These calculated values have been blurred a little, so none is exact

Mo on the In site adjacent to N on the O site in bixbyite In$_{2}$O$_{3}$ (Ia$\bar{3}$) was studied in approximate DFT-HSE06, where its complex binding energy ((Mo$_{\mathrm{In}}$–N$_{\mathrm{O}}$)$^{2+}$ formed from Mo$_{\mathrm{In}}^{2+}$ + N$_{\mathrm{O}}^{0}$, isolated defects minus complex) equals 1.92 eV. Within approximate DFT-r2SCAN, migration of the Mg$_{\mathrm{Al}}$–V$_{\mathrm{Al}}$ pair in AlN (q=-4) (remark: The guest and the vacancy have formal charges of one sign, so they may repel, and be kept together only by the definition) is found to have an energy barrier for migration within the (0 0 1) plane of 2.44 eV. Y on Al's site next to Y on Al's site in alpha-Al2O3 (R-3c) was studied in approximate DFT-HSE06, where its complex binding energy ((Y$_{\mathrm{Al}}$–Y$_{\mathrm{Al}}$)$^{0}$ formed from Y$_{\mathrm{Al}}^{0}$ + Y$_{\mathrm{Al}}^{0}$, isolated defects minus complex) equals 0.02 eV. Within approximate DFT-HSE06, Al on the Y site adjacent to an O-site vacancy in cubic Y$_{2}$O$_{3}$ is found to have a complex binding energy (Fermi level at the conduction band minimum, isolated defects minus complex) of 0.47 eV. Within approximate DFT-HSE06, Zr on the La site adjacent to an O-site vacancy in A-type La$_{2}$O$_{3}$ is found to have a complex binding energy ((Zr$_{\mathrm{La}}$–V$_{\mathrm{O}}$)$^{2+}$ formed from Zr$_{\mathrm{La}}^{1+}$ + V$_{\mathrm{O}}^{1+}$, isolated defects minus complex) of 0.56 eV. Ag on the Cd site adjacent to Ga on the Cd site in CdTe was studied in approximate DFT-HSE06, where its complex binding energy (Fermi level in the middle of the gap, isolated defects minus complex) equals 0.41 eV. Al on the Hf site adjacent to N on the O site in monoclinic HfO$_{2}$ (P2$_{1}$/c) was studied in approximate DFT-HSE06 (remark: Al_Hf–N_O(+4) has rearranged away from the named sites), where its complex binding energy ((Al$_{\mathrm{Hf}}$–N$_{\mathrm{O}}$)$^{4+}$ formed from Al$_{\mathrm{Hf}}^{0}$ + N$_{\mathrm{O}}^{4+}$, isolated defects minus complex) equals 3.22 eV. Within approximate DFT-r2SCAN, Cl hopping between interstitial positions in bixbyite Sc$_{2}$O$_{3}$ (q=-1) (remark: In r2SCAN a form with the displaced host atom further from the guest, or the host further rearranged, lies up to 0.6 eV below the lowest compact form) is found to have a 3D migration barrier of 2.13 eV.